Properties predicted by machine learning for known or invented materials (not simulated directly)

When the (010) surface of Ba2YPd (Immm) is calculated with an ML model of the study of adsorption in HSE06 (starting from r2SCAN's structures), the ΔE_ads(OH) at the HSE06 level is -2.17 eV.
When the (112) surface of BaMn2SbP (I4mm) is calculated with ML-r2SCAN+rVV10, the E_surf is 0.85 J m⁻².
We ran ML-DFT (r2SCAN) on Rh7Ru3 (C2/m) and found that its bulk modulus is 305 GPa.
We ran ML-DFT (r2SCAN) on AuMn3Pu7O18 (P-31m) and found that its bulk modulus is 146 GPa.
When Re2Mg5Ca (Immm) is calculated with ML-DFT (r2SCAN), the predicted band gap E_g is 0.00 eV.
We ran an ML model of a dielectric-dependent hybrid + spin-orbit coupling on CaSnO3/YScO3 on SrTiO3(001) (remark: this method failed a lab check) and found that its ΔE_c (YScO3 relative to CaSnO3) is 2.54 eV.
We ran ML-r2SCAN+rVV10 with HSE06 band edges on a RuO2(100) (P42/mnm)/ScF3(110) (Pm-3m) stack, lattice match 2 (remark: this method failed a lab check) and found that its electron Schottky barrier is 3.82 eV.
When Mo_W in WSe2 (P63/mmc) (in the growth that favours it most) is calculated with ML-r2SCAN+rVV10 with HSE06 band edges (remark: further charges may be stable), the defect formation energy at mid-gap is -0.04 eV.
When a-Ga–Sb–Se (29 at.% Ga, 12 at.% Sb and 59 at.% Se) is calculated with ML-r2SCAN+rVV10 (remark: a learned potential made the glass), the formation energy is -0.48 eV/atom.
We ran an ML model of the study of adsorption in HSE06 (starting from r2SCAN's structures) on the (210) surface plane of Al9Co10Mn (I4/m) and found that its E_ad of H using HSE06 is -0.89 eV.
We ran ML-r2SCAN+rVV10 on ordered ZnSe0.25S0.75 (Pmn21) and found that its electron effective mass m* is 0.185 m_e.
We ran ML-DFT (r2SCAN) on Ta2ZrC (I4/mmm) and found that its ΔE_f is -0.46 eV/atom.
When a NbC(100) contact to 1L antimonene is calculated with ML-r2SCAN+rVV10 with HSE06 band edges (remark: this method failed a lab check), the electron Schottky barrier is 0.43 eV.
When β-AlIn0.25Ga0.75O3/β-Al0.75In0.5Ga0.75O3 on β-Al0.75Ga1.25O3(010) is calculated with an ML model of a dielectric-dependent hybrid + spin-orbit coupling (remark: this method failed a lab check), the ΔE_v (β-AlIn0.25Ga0.75O3 relative to β-Al0.75In0.5Ga0.75O3) is -0.15 eV.
We ran ML-RPBE on the (100) surface of Rb2Ni3Se4 (Fddd) and found that its E_ads(C) from RPBE is 4.30 eV.
We ran ML-DFT (PBEsol) on Ti7As4Os5Pd4Pt (P-4m2) and found that its bulk modulus is 211 GPa.